crystal & method & remark & dielectric constant κ (static) \\
\hline
amorphous 47ZnO-35GeO$_2$-18TiO$_2$ (mol%) & ML-r2SCAN & a learned potential made the glass & 12.9 \\
amorphous Sn59Zr41 oxide & ML-r2SCAN & a learned potential made the glass & 17.2 \\